About these data: all values are estimated by a machine-learned model of the named method and are neither calculated nor measured. Some random noise has been added.

The table lists the surrogate HSE06 complex binding energy for neutral defects (positive if bound) for a complex of an interstitial Na atom and a Ge substitutional on Zr (Na<sub>i</sub>–Ge<sub>Zr</sub>) in monoclinic ZrO<sub>2</sub> as about 1.2 eV.
Using surrogate HSE06, we find that the binding energy of the complex for neutral pair from neutral constituents (isolated defects minus complex) for the Fe_i–Hf_Si center in sinoite (disilicon dinitride oxide) is about 0.8 eV.
Surrogate r²SCAN | the In_Si substitutional defect placed at the C$_{49}$-TiSi$_{2}$-on-SiGe(001) interface (remark: an idealized interface) | best-site segregation energy (interface minus semiconductor interior) | -0.7 eV
Applied to Nb(110) on ζ-Fe2N-structured Mo$_{2}$C(111) with a sheet density of 7.1e14 Cl atoms per cm² between them (remark: not checked against measurements), surrogate r²SCAN gives the work of separation (relaxed separated slabs minus the joined interface, per unit area, with the impurity on its preferred side) as about 0.5 J m-2.
Based on surrogate r2SCAN+rVV10, the relaxed film-substrate work of separation for Cr(110) bonded to rock salt-structured TiN(110) with 6.6e14 F atoms per square centimetre in between (remark: this method has passed no lab check, and failed one on pairs that react) is estimated at 0.9 J m-2.
If surrogate HSE06 is used for the (Re_Sr–C_i) defect complex in antiferrodistortive STO, the resulting binding energy (positive if they attract) (between neutral defects) is 5.5 eV.
Based on surrogate HSE06, the E_bind (neutral defects, isolated defects minus complex) for Pt on Ti's site next to interstitial Cr in rutile TiO2 (P42/mnm) is estimated at 2.46 eV.
If surrogate HSE06 is used for the dopant-decorated vacancy Al3SV in diamond cubic Si, the resulting total neutral-cluster binding energy is 6.4 eV.
Our surrogate r²SCAN estimate of the impurity-modified work of separation for Sn(100) bonded to Co-terminated FeSi-structured CoSi(111) with N at an areal density of 13.6 nm^-2 in between (remark: not checked against measurements) is 0.9 J m-2.
Checked the surrogate HSE06 binding energy (positive if they attract) (between neutral defects) for Cd on C's site next to Ru on C's site in C (Fd-3m) and got -0.05 eV.
Going by surrogate r²SCAN, the work of separation (relaxed, with the impurity staying on whichever surface gives the lower energy) for TiO$_{2}$(110) (rutile type) covered first with Zr at an areal density of 12.5 nm^-2 and then with Sb(0001) (remark: not checked against measurements) should be 2.1 J m-2.
For reference, the surrogate r2SCAN+rVV10 relaxed work of adhesion for Cu(111) on rutile-structured RuO$_{2}$(110) with 11.5 atoms of F per square nanometre between them (remark: this method has passed no lab check, and failed one on pairs that react) is 1.4 J m-2.
For the Zr_i defect where Ta$_{5}$B$_{6}$ meets Si(110) (remark: an idealized interface), surrogate r²SCAN gives the solute segregation energy (energy with the dopant at its preferred interface site less that with it in the semiconductor) as -2.4 eV.
At the surrogate HSE06 level, the binding energy (positive if they attract) (between neutral defects) for a pair made of a magnesium dopant on a germanium site and a calcium dopant on a silicon site in zinc blende SiGe (compositionally ordered alloy) is about 2.25 eV.
For the Zn-Sb pair (Zn_Zr–Sb_Zr) in monoclinic ZrO₂ (P2₁/c, No. 14), we find the surrogate HSE06 pairing energy (neutral defects, positive if bound) to be about 4.3 eV.
